# Output of a DFT surrogate for possibly hypothetical materials

Crystal  Functional  Remark  Formation energy [eV/atom]
glassy Ge0.5S0.2Ga0.19Te0.11  ML-r²SCAN+rVV10  a learned potential made the glass  -0.11
amorphous Si46K29Ti25 oxide  ML-r²SCAN+rVV10  a learned potential made the glass  -2.97
glassy Si-N (9 at.% N, balance Si, mass density 2.270 g cm⁻³)  ML-r²SCAN+rVV10  a learned potential made the glass  0.13
glassy C0.78Hf0.22 (mass density 2.284 g cm⁻³)  ML-r²SCAN+rVV10  a learned potential made the glass  0.09
glassy carbon-hydrogen (81 at.% C and 19 at.% H, mass density 3.070 g cm⁻³)  ML-r²SCAN+rVV10  a learned potential made the glass  0.48
glassy Si0.43Zr0.33Ti0.14Ni0.1  ML-r2SCAN  a learned potential made the glass  -0.63
glassy silicon-carbon-nitrogen-hydrogen (32 at.% Si, 38 at.% C, 9 at.% N and 21 at.% H, mass density 2.382 g cm⁻³)  ML-r²SCAN+rVV10  a learned potential made the glass  -0.02
glassy Ga0.47Sn0.35In0.18Ox  ML-r²SCAN+rVV10  a learned potential made the glass  -1.86
amorphous Hf68Al28Zr4 oxide  ML-r²SCAN+rVV10  a learned potential made the glass  -3.60
glassy Si0.76Ge0.13B0.11O1.94  ML-r²SCAN+rVV10  a learned potential made the glass  -2.76
glassy S0.71H0.23N0.06 (mass density 1.855 g cm⁻³)  ML-r²SCAN+rVV10  a learned potential made the glass  0.05
amorphous Ta40Zr27Ba24Pb9 oxide  ML-r²SCAN+rVV10  a learned potential made the glass  -3.23
glassy silicon aluminum oxynitride (Al/(Si+Al) = 0.4, N/(N+O) = 0.21)  ML-r²SCAN+rVV10  a learned potential made the glass  -2.58
amorphous Y68Fe32 oxide  ML-r²SCAN+rVV10  a learned potential made the glass  -3.37
glassy Te0.43Ge0.31Se0.26  ML-r²SCAN+rVV10  a learned potential made the glass  -0.04
glassy Si0.81La0.19O1.91  ML-r²SCAN+rVV10  a learned potential made the glass  -3.13
glassy Hf0.49Si0.44Al0.07O1.96  ML-r²SCAN+rVV10  a learned potential made the glass  -3.32
glassy Al0.43La0.41Si0.16O1.58  ML-r²SCAN+rVV10  a learned potential made the glass  -3.45
amorphous Ge49Ga12S23Se16  ML-r²SCAN+rVV10  a learned potential made the glass  -0.17
glassy silicon tantalum oxynitride (Ta/(Si+Ta) = 0.36, N/(N+O) = 0.72)  ML-r²SCAN+rVV10  a learned potential made the glass  -1.59
a-Co0.86Si0.09Nb0.05  ML-r2SCAN  a learned potential made the glass  0.02
glassy zirconium lutetium yttrium aluminum oxynitride (Lu/(Zr+Lu+Y+Al) = 0.1, Y/(Zr+Lu+Y+Al) = 0.1, Al/(Zr+Lu+Y+Al) = 0.08, N/(N+O) = 0.32)  ML-r²SCAN+rVV10  a learned potential made the glass  -2.99
glassy W0.46Pb0.36Ti0.18O2.1  ML-r²SCAN+rVV10  a learned potential made the glass  -2.31
glassy S0.48Ag0.42In0.1  ML-r²SCAN+rVV10  a learned potential made the glass  -0.25